KCeCu2F8 (space group I422) was studied in ML-r2SCAN+U and HSE06, where its high-frequency relative permittivity equals 2.42. Within ML-HSE06 hybrid DFT, Hf2ZrBe3Ag6Se12 (space group I-4) is found to have a high-frequency relative permittivity of 6.35.